Approximate values from a learned model for materials that may not exist (not first-principles results)

ML-r2SCAN gives Ti6NbRh5 (Immm) a localized surface plasmon resonance quality factor −ε1/ε2 at 633 nm of 0.2.